1. amorphous Ge44In30Fe15Al11 oxide: ML-r²SCAN+rVV10 (remark: a learned potential made the glass) mean number of nearest neighbours around a cation 4.90